# Machine-learning estimates

crystal & space group & theory & electron effective mass [electron masses] \\
\hline
RbPSeS2 & Immm & ML-r2SCAN+rVV10 & 0.85 \\